# Predictions of a model fitted to DFT for real and hypothetical materials (not simulated directly)

Formula  Symmetry  Functional  Formation energy [eV atom⁻¹]
Rb2TiO3  No. 36  ML-r2SCAN  -2.59
K3TaPoSe3  No. 160  ML-r²SCAN+rVV10  -1.16